MoB(001) on top of monoclinic Al2O3(100) by ML-r²SCAN+rVV10 (remark: this method failed a lab check) => interface separation energy 0.9 J/m^2
ZrO2/crystalline HfNbN2 interface by ML-r2SCAN (remark: a learned potential made the glass; this method failed a lab check) => effective work function 3.8 eV
Zr4Ir3 in R-3m, No. 166 by ML-r2SCAN => plasma frequency ωp 4.0 eV
Rb2Ga2Cu2Pd2Se5 in C2, neutral Se vacancy, Se-rich by ML-r2SCAN => formation energy E_f 2.3 eV
Ag2CdSnTe4 in P2_1/c, No. 14, calculated at 300 K by ML-r²SCAN+rVV10 => kL (no isotope scattering) 0.7 W/m-K
Ti6CBr12 in P-1, No. 2 by ML-r²SCAN+U+rVV10 => CBM effective mass 16 mₑ
a-SiO2/(Ac,Ca)Ox/a-HfO2 (Ac:Ca = 75:25 in the interlayer) by ML-r2SCAN (remark: a learned potential made the glass; this method failed a lab check; the HfO2 is largely crystalline) => ΔVT -0.69 V
AlGa2Bi3F18 in Fm-3m, No. 225 by ML-HSE06 with spin-orbit coupling where it matters, over all directions => CBM effective mass 1.1 mₑ
Ac6Hf3InTe6N7 in I4/mmm, No. 139 by ML-r2SCAN => effective mass of a hole (m*h) 0.5 mₑ
MgNi14In4SbN4 in P2_1/m, No. 11 by ML-r2SCAN => estimated band gap Eg 0.0 eV
Ca3InO4 in Pm-3m, No. 221 by ML-r2SCAN => G-modulus 67 GPa
Ca in Co at 500 K by ML-r2SCAN => intergranular segregation free energy -1.5 eV